Rough figures, taken from calculations and perturbed at random.

The table lists the approximate r2SCAN meta-GGA migration energy along [0 1 0] for Zr interstitial migration in gallium sesquioxide (C2/m, β-phase, q = +4) (remark: In r2SCAN a form with the displaced host atom further from the guest, or the host further rearranged, lies up to 0.2 eV below the lowest compact form) as 1.41 eV.
For B interstitial migration in InGaAs2 (P-4m2, ordered zinc-blende, q = +1), the (0 0 1) in-plane migration barrier at the approximate HSE06 hybrid DFT level of theory is about 1.65 eV.
The entry for Cl interstitial migration in germanium(IV) oxide (P3121, α-quartz, q = +1) records the approximate HSE06 hybrid DFT migration energy along [0 0 1] as 0.61 eV.
Checked the approximate HSE06 hybrid DFT (0 0 1) in-plane migration barrier for Sn interstitial migration in yttrium oxide fluoride (R-3m, rhombohedral, q = +4) (remark: The r2SCAN search in the smaller supercell gave a path whose top lies 0.7 eV above this path's highest saddle in that same cell; In r2SCAN a form with the displaced host atom further from the guest, or the host further rearranged, lies up to 0.1 eV below the lowest compact form; In r2SCAN the search met a form with two or more host atoms on other elements' sites, 3.7 eV under the path's top; The r2SCAN search in 96 sites also met a path whose top is at only about 2.3 eV; The lowest form's or the saddle's largest moves, in the smaller cell and then in HSE06, add up to over 0.8 Å, so HSE06's value is less sure) and got 3.0 eV.
For diffusion of the Pd_Nb-V_Nb complex in columbium, approximate r2SCAN meta-GGA gives the 3D migration energy barrier Em as about 0.9 eV.
